Q: What does ML-r2SCANh give for HfTi6GeO16 (space group C222)?
A: The high-frequency relative permittivity is 5.1.

Task: estimate the ML-r2SCAN+rVV10 with HSE06 band edges result for Ag(111) deposited on andalusite-structured Al₂SiO₅(001).
Answer: ΦBn 3.6 eV

Q: What does ML-r2SCAN give for Li₈PbO₆ (space group R-3)?
A: The estimated band-gap energy is 3.1 eV.

Task: estimate the ML-r2SCAN+U result for KCo2RhCl8 (space group R-3).
Answer: formation energy per atom -1.1 eV atom⁻¹